Task: estimate the ML-r2SCAN+rVV10 result for Cd3 Li2 Si1 Te6 (P1, No. 1).
Answer: static dielectric constant 9.7

Task: estimate the ML-r2SCAN+U and HSE06 result for As12 Be2 Mg1 Nb6 O42 (C2/m, No. 12).
Answer: static dielectric constant 11.9

Q: What does ML-r2SCAN and r2SCAN+rVV10 give for magnesium indium selenide (Mg$_{3}$In$_{2}$Se$_{6}$) (R3, No. 146)?
A: The static dielectric constant is 8.3.

Task: estimate the ML-r2SCAN and r2SCAN+rVV10 result for C$_{16}$H$_{14}$CdN$_{2}$O$_{6}$ (C2/c, No. 15).
Answer: static dielectric constant 4.47

Q: What does ML-r²SCAN give for Ba2ScO3Br (P4/nmm)?
A: The static dielectric constant is 17.2.

Q: What does ML-r²SCAN give for Cs1 H16 Mg7 Rh1 (P-1, No. 2)?
A: The static dielectric constant is 10.0.

Task: estimate the ML-HSE result for zircon-type CaCrO$_{4}$.
Answer: static dielectric constant 8.0

Q: What does ML-r2SCAN+U and HSE06 give for O6 Sb2 Zn1 (P-31m, No. 162)?
A: The static dielectric constant is 12.2.